# Output of a DFT surrogate for real and hypothetical materials (not first-principles results)

| Crystal | Space group | Theory | Polaronic hole mass [m₀] |
|---|---|---|---|
| Ti2TeRu2Se | P-1 | ML-r2SCAN | 1.03 |
| YSiAg3SnTe4S4 | C2 | ML-r2SCAN+rVV10 and r2SCAN | 0.69 |
| NaPSe$_2$ | Cc, monoclinic | ML-r2SCAN | 2.73 |
| Fr$_3$Sb | P6$_3$/mmc, hexagonal | ML-r2SCAN+rVV10 and r2SCAN | 1.75 |
| NbHfTbO$_6$ | P4$_2$nm, tetragonal | ML-r2SCAN | 4.8 |
| Np$_5$NaS$_8$ | I$\bar{4}$, tetragonal | ML-r2SCAN+rVV10 and r2SCAN | 3.28 |
| AlZn4BN2O4 | P2 | ML-r2SCAN | 4.0 |
| ZnY$_2$F$_8$ | P2$_1$/c, monoclinic | ML-r2SCAN | 18.0 |
| SnMgAg$_2$Se$_4$ | I$\bar{4}$2m, tetragonal | ML-r2SCAN+rVV10 and r2SCAN | 0.75 |
| Cu$_2$Zn$_3$Sr$_3$SbP$_5$ | Pm, monoclinic | ML-r2SCAN | 0.49 |
| Ba5GaBPO10 | P63mc | ML-r2SCAN | 7.4 |
| Ag$_5$InGe$_2$O$_8$ | Pbcn, orthorhombic | ML-r2SCAN | 3.69 |
| SnIn$_3$Al$_9$Sc$_2$Se$_{17}$ | P6$_3$mc, hexagonal | ML-r2SCAN+rVV10 and r2SCAN | 1.89 |
| AgYBaTe$_2$S | Cmcm, orthorhombic | ML-r2SCAN+rVV10 and r2SCAN | 0.53 |
| magnesium silicon nitride (MgSiN$_2$) | Pna2$_1$, orthorhombic | ML-r2SCAN | 2.86 |
| HfMgSO$_6$ | P4$_2$nm, tetragonal | ML-r2SCAN | 5.6 |
| Sn$_2$Rb$_2$Te$_4$Se | P$\bar{1}$, triclinic | ML-r2SCAN+rVV10 and r2SCAN | 1.33 |
| Tl$_4$O$_4$C | Pc, monoclinic | ML-r2SCAN | 3.56 |
| SiIn2S4 | C2/c | ML-r2SCAN+rVV10 and r2SCAN | 1.50 |
| RbPrSe2 | Pbca | ML-r2SCAN+rVV10 and r2SCAN | 1.60 |
| GaBO3 | Cmcm | ML-r2SCAN | 5.2 |
| Ag2ZrSe3 | P1 | ML-r2SCAN | 0.72 |
| AlGaCu$_2$S$_4$ | I$\bar{4}$2m, tetragonal | ML-r2SCAN | 0.97 |
| LaBMoO$_6$ | P312, trigonal | ML-r2SCAN | 5.5 |